The ML-estimated lattice constant c of hexagonal Na2MnGe3O9 (P63/m, hexagonal) at room temperature is 12.20 Angstrom.
The ML-estimated lattice constant c of trigonal EuBe2As2 (P-3m1, trigonal) at room temperature is 5.80 Angstrom.
The ML-estimated lattice constant c of tetragonal Ba2CuSi2S7 (P-421m, tetragonal) at room temperature is 6.67 Angstrom.
The ML-estimated lattice constant c of rhombohedral KSiF6 (R-3, rhombohedral) at room temperature is 9.47 Angstrom.